LiSr2Fe2N3 [Cc], (010) slab; ML-r2SCAN; IP 2.17 eV
KNaGa2Sb8 [Pmn21], (010) slab; ML-r2SCAN+rVV10; IP 3.25 eV
BaSrSnS3 [P3m1], (11-20) slab; ML-r2SCAN+rVV10; IP 4.12 eV
Mg3Sc2GeSe4 [Cm], (010) surface; ML-r2SCAN; IP 4.49 eV